| Formula | Space group | Case | Functional | Formation energy [eV] |
|---|---|---|---|---|
| Mn11Ge8 | Pnma | neutral Mn vacancy, Mn-rich | ML-r2SCAN meta-GGA | 0.82 |